rhombohedral Sn<sub>13</sub>Te<sub>10</sub>S<sub>3</sub> (R3, rhombohedral), temperature: 300 by ML-r2SCAN+rVV10 => average lattice thermal conductivity κ<sub>L</sub> at room temperature without isotope scattering (Boltzmann transport equation, r2SCAN) 0.74 W/(m·K)
monoclinic LaSc<sub>2</sub>Bi<sub>2</sub>Sb<sub>3</sub>O<sub>14</sub> (P2<sub>1</sub>, monoclinic), T/K = 300 by ML-r²SCAN => lattice thermal conductivity κ<sub>pure</sub> of isotopically pure material 1.74 W/(m·K)
LiK2OsO6 (P21/c), at 300 K by ML-r²SCAN => lattice thermal conductivity κ<sub>pure</sub> of isotopically pure material 1.17 W/(m·K)
tetragonal zinc gallium sulfide ZnGa<sub>2</sub>S<sub>4</sub> (P-42m, tetragonal) by ML-r²SCAN => average lattice thermal conductivity κ<sub>L</sub> at room temperature without isotope scattering (Boltzmann transport equation, r2SCAN) 18.0 W/(m·K)
monoclinic C<sub>2</sub>NbO<sub>6</sub> (P2<sub>1</sub>/c, monoclinic), T/K = 300 by ML-r²SCAN => lattice thermal conductivity κ<sub>pure</sub> of isotopically pure material 2.07 W/(m·K)
triclinic Mg<sub>3</sub>ZnCd<sub>4</sub>Mo<sub>3</sub>S<sub>5</sub>O<sub>12</sub> (P-1, triclinic), T/K = 300 by ML-r²SCAN => lattice thermal conductivity κ<sub>pure</sub> of isotopically pure material 2.33 W/(m·K)
monoclinic Mg<sub>2</sub>Ga<sub>5</sub>Hg<sub>2</sub>Te<sub>12</sub>Au (P2<sub>1</sub>, monoclinic), T/K = 300 by ML-r2SCAN+rVV10 => lattice thermal conductivity κ<sub>pure</sub> of isotopically pure material 0.54 W/(m·K)
triclinic Ta<sub>2</sub>B<sub>3</sub>SbO<sub>12</sub> (P-1, triclinic), T/K = 300 by ML-r²SCAN => lattice thermal conductivity κ<sub>pure</sub> of isotopically pure material 17.2 W/(m·K)
hexagonal potassium calcium oxide K<sub>6</sub>CaO<sub>4</sub> (P6<sub>3</sub>mc, hexagonal), T/K = 300 by ML-r²SCAN => lattice thermal conductivity κ<sub>pure</sub> of isotopically pure material 1.68 W/(m·K)
orthorhombic strontium indium gallium sulfide SrInGaS<sub>4</sub> (Cccm, orthorhombic), temperature: 300 by ML-r²SCAN => average lattice thermal conductivity κ<sub>L</sub> at room temperature without isotope scattering (Boltzmann transport equation, r2SCAN) 2.80 W/(m·K)
triclinic gallium sulfide GaS<sub>2</sub> (P-1, triclinic), T/K = 300 by ML-r2SCAN+rVV10 => lattice thermal conductivity κ<sub>pure</sub> of isotopically pure material 6.6 W/(m·K)
orthorhombic calcium indium phosphide CaIn<sub>2</sub>P<sub>2</sub> (P222<sub>1</sub>, orthorhombic) by ML-r2SCAN+rVV10 => average lattice thermal conductivity κ<sub>L</sub> at room temperature without isotope scattering (Boltzmann transport equation, r2SCAN) 3.7 W/(m·K)